Mg2Zn3Ti5O15 (R-3) | ML-HSE | predicted VBM–CBM gap 4.67 eV
Co3SnGe2O9 (P2) | ML-HSE | predicted VBM–CBM gap 2.84 eV
C5H5BBrF4N (C2/c) | ML-HSE | predicted VBM–CBM gap 4.69 eV
YCe2GeN5 (I4/mcm) | ML-HSE | predicted VBM–CBM gap 1.89 eV